Surrogate-model predictions for real and hypothetical materials:

IrGeTe3 homobilayer by ML-r2SCAN+rVV10 (remark: this method failed a lab check) => work of separation W_sep 0.397 J m⁻²
bilayer CrO2F2 by ML-r2SCAN+rVV10 (remark: this method failed a lab check) => work of separation W_sep 0.248 J m⁻²